Ga3Al on amorphous HfO2 with 7 O/nm² between them
functional: ML-DFT (r2SCAN)
remark: a learned potential made the glass
work per unit area to separate the interface without relaxation: 3.64 J m⁻²

IrCa on top of amorphous ZrO2
functional: ML-DFT (r2SCAN)
remark: a learned potential made the glass
work per unit area to separate the interface without relaxation: 2.94 J m⁻²